Surrogate-model predictions

crystal, theory, remark, W_sep [J m⁻²]
I4/mcm Mo5Si3(110) on Fm-3m RbH(110), estimated r²SCAN+rVV10, this method failed a lab check: work of separation, 1.17
indium(101) on platinum silicide (210), estimated r²SCAN+rVV10, "this method has passed no lab check, and failed one on pairs that react", 1.6
strontium pyroniobate (010)/KSmS2(10-14) junction, estimated r²SCAN+rVV10, -, 0.77
P63/mmc AlTi4N3(0001) on I-42d AgAlTe2(110), estimated r²SCAN+rVV10, this method failed a lab check: work of separation, 2.37
P63/mmc Ru(10-11) on P-3m1 Tm2O2S(0001), estimated r²SCAN+rVV10, this method failed a lab check: work of separation, 2.01
R-3m Sr2NI(10-11) on P42/mmc PtS(110), estimated r²SCAN+rVV10, -, 1.24
magnesium chloride (0001)/t-ZrO2(101) junction, estimated r²SCAN+rVV10, -, 0.35
magnesium(0001) on Ca-terminated calcium stannate (010), estimated r²SCAN+rVV10, this method failed a lab check: a work of adhesion's change between two substrates, 1.05
Cmcm Y3Ge4(001) on Fm-3m Th(111), estimated r²SCAN+rVV10, -, 2.06
boron arsenide (110)/silicon carbide (110) [F-43m] junction, estimated r²SCAN+rVV10, -, 2.36
manganese(II) fluoride (110)/terbium vanadate (100) junction, estimated r²SCAN+rVV10, -, 0.85
indium monoselenide (0001) [P-6m2]/strontium zinc oxide (001) junction, estimated r²SCAN+rVV10, -, 0.45
Tl(0001) on SrF2(110) (fluorite structure), estimated r²SCAN+rVV10, this method failed a lab check: a work of adhesion's change between two substrates, 0.34
titanium silicon carbide (0001)/Ti6Ge5(110) junction, estimated r²SCAN+rVV10, -, 4.05
cubic tantalum nitride (100)/SrZn2As2(0001) junction, estimated r²SCAN+rVV10, this method failed a lab check: work of separation, 1.22
AuSn(10-11)/Cu15Si4(100) junction, estimated r²SCAN+rVV10, -, 2.06
P4/mmm MnPd(001) on P-3m1 Sc2C(0001), estimated r²SCAN+rVV10, -, 2.98
titanium carbide (100)/TmNiSb(100) junction, estimated r²SCAN+rVV10, this method failed a lab check: work of separation, 1.97
neodymium orthoborate (100)/lanthanum copper oxyselenide (101) junction, estimated r²SCAN+rVV10, -, 0.84
molybdenum digermanide (001)/Nb2AlC(0001) junction, estimated r²SCAN+rVV10, -, 4.24
body-centered cubic tungsten(110)/Pd7Se4(110) junction, estimated r²SCAN+rVV10, -, 3.83
F-43m InP(100) on R3m GeTe(11-20), estimated r²SCAN+rVV10, -, 0.84
Hf3AlN(021)/cadmium(10-11) junction, estimated r²SCAN+rVV10, -, 2.63
SrNbO3(100)/Bi2In4S9(001) junction, estimated r²SCAN+rVV10, this method failed a lab check: work of separation, 1.99
calcium molybdate (112)/silicon(111) junction, estimated r²SCAN+rVV10, -, 1.47
lanthanum indate (100)/niobium iron antimonide (110) junction, estimated r²SCAN+rVV10, -, 2.34
P63/mcm Zr5Si3(10-10) on Fd-3m Si(110), estimated r²SCAN+rVV10, this method failed a lab check: work of separation, 3.71
Pm-3m YPt3(110) on P63/mmc Co(10-11), estimated r²SCAN+rVV10, -, 3.81
CuAu(101) on beryllium aluminate (100), estimated r²SCAN+rVV10, this method failed a lab check: a work of adhesion's change between two substrates, 1.34
MgCu2(111)/lanthanum oxyselenide (0001) junction, estimated r²SCAN+rVV10, this method failed a lab check: work of separation, 1.07
dicobalt boride (110)/tungsten carbide (10-10) junction, estimated r²SCAN+rVV10, -, 5.33
chromium antimonide (0001)/actinium(111) junction, estimated r²SCAN+rVV10, -, 2.16